ML-r²SCAN gives Y3MgN2 (10-10) (P63/mmc) a work function φ of 2.8 eV. ML-r²SCAN gives Y2MoO6 (R-3) a predicted energy gap of 2.8 eV. ML-r²SCAN predicts that CsScZnSeS3 (P3m1) has a formation enthalpy of -1.4 eV/atom. ML-r2SCAN+rVV10 gives Nb4PSe6S (P3m1) a formation enthalpy of -1.0 eV/atom. ML-r2SCAN with HSE06 band edges predicts that an Al monovacancy in Sr4AlAsO8 (P21/c) (remark: further charges may be stable) has a (+/0) defect level above the top of the valence band of 1.3 eV. ML-r2SCAN+rVV10 gives Ge13H9N2O3CoS (P-1) a CBM effective mass of 1.6 m₀. ML-HSE predicts that Cs5NaBr6 (P2/c) has a predicted energy gap of 5.4 eV. an ML model of the study of adsorption in HSE06+D4 (starting from r2SCAN+rVV10's structures) predicts that ZnAl2SiN4 (102) (I-42m) has a HSE06-D4 adsorption energy of CO of -1.3 eV. ML-r2SCAN+rVV10 predicts that glassy SiO2-La2O3-ZrO2-Ta2O5 (molar ratio 39:18.2:31.2:11.7) (remark: a learned potential made the glass) has a dens. of 5.4 g/cm³. ML-r²SCAN predicts that a dilute Ge solute in In (I41/amd) has an impurity solution energy relative to its pure element of 0.7 eV. ML-r2SCAN on a learned potential's paths gives Sr vacancy (V_Sr) diffusion in Sr2ZrO4 (Pbam) (ion charge: 2, path: the easiest) a diffusion energy barrier of 0.7 eV. ML-r2SCAN+rVV10 predicts that glassy Si0.77Zr0.23O1.24N0.51 (remark: a learned potential made the glass) has a formation energy E_f of -2.5 eV/atom. ML-r²SCAN predicts that La3MgCo16Rh3 (P2/m) has a formation enthalpy of -0.1 eV/atom. ML-r²SCAN predicts that Ba2Be3Fe5Rh5 (Pmmm) has a compression modulus of 97 GPa. ML-r²SCAN gives Tb3NdAs3PO16 (P-1) an effective mass of holes of 10 m₀. ML-r2SCAN+rVV10 gives Sr2YRuO6 (110) (Fm-3m) an E_vac − E_VBM of 4.9 eV. ML-r2SCAN+D3 gives glassy S41Ge29Te23Si7 (remark: a learned potential made the glass) a predicted gap without tail states of 1.5 eV. ML-r²SCAN predicts that ThTi2SiC (R-3) has an intrinsic resistivity at 300 K of 49 μΩ cm. ML-HSE predicts that a Sn atom occupying an As lattice site in BaSr2As2 (P-3m1) (remark: further charges may be stable) has a (+/0) defect level above the top of the valence band of 0.4 eV. ML-HSE06 with spin–orbit coupling gives the interface of InAs with In0.0625Al0.9375As0.125P0.875 on a (001) GaAs substrate (remark: this method failed a lab check) a valence-band edge of InAs above that of In0.0625Al0.9375As0.125P0.875 of 1.1 eV. ML-r²SCAN gives C12H44N4O16P4 (Pc) a compression modulus of 22 GPa. ML-r2SCAN+U and HSE06 predicts that Y3Sc2BiF18 (R3) has a static dielectric constant ε0 of 8. ML-r2SCAN+rVV10 gives an isolated Co impurity in Se (R-3m) an impurity solution energy relative to its pure element of -0.5 eV. ML-HSE gives antisite Mo on the Ga sublattice in Ga2MoO6 (Pbcn) (remark: further charges may be stable) a (0/-) defect level above the top of the valence band of 3.2 eV. ML-r²SCAN gives ScCuSi (Pnma) a compression modulus of 122 GPa. ML-r²SCAN gives the a-SiO2/a-HfO2 interface with Be–Sm oxide interlayer (cation ratio 75:25) (remark: a learned potential made the glass; this method failed a lab check; the HfO2 is largely crystalline) a threshold voltage shift of -0.11 V. ML-r²SCAN predicts that Mg6Zr4Zn7Ir3 (P21/m) has an intrinsic resistivity at 300 K of 54 μΩ cm. ML-r²SCAN gives the Pd_Hg–Hg_Pd double antisite in Pd3Hg (Pm-3m) (charge: 0) a defect formation energy E_form of a closely spaced antisite pair of 0.5 eV. ML-r2SCAN+rVV10 gives glassy Se64As22S14 (remark: a learned potential made the glass) a dens. of 4.0 g/cm³. ML-r2SCAN+rVV10 predicts that glassy Te59S22Al12Sb7 (remark: a learned potential made the glass) has a formation energy E_f of -0.2 eV/atom. ML-r2SCAN+rVV10 gives InHfS2 (R-3m) a compression modulus of 51 GPa. ML-HSE06 with spin–orbit coupling predicts that the interface of ZnS0.25Se0.5625Te0.1875 with Ge on a (001) Al0.4375Ga0.5625As substrate (remark: this method failed a lab check) has a valence-band edge of ZnS0.25Se0.5625Te0.1875 above that of Ge of -1.2 eV.